Estimates, from a fitted model

ML-estimated phonon thermal conductivity [W/(m K)]:
ErSnB2 | 10
tetragonal OTl [I4/mcm, #140] | 2.0
InLi2Sn | 1.9
MgSb2Sn | 4.9
Cu0.01Bi2S0.6O2.4 | 1.0
I2LaO2 | 1.8
Yb0.96K0.04Mn2Bi2 | 2.4
As5Sm3V | 2.4
Ag3Sb0.94Cu0.06 | 0.46
As3GeK5 | 0.59
MgIn3 | 2.3
InSr2Te5Tm | 0.71
OsIn3 | 2.4
Cr0.2SbNb0.85Co0.8 | 4.3
CdCuP | 1.6
Au2OsS | 4.5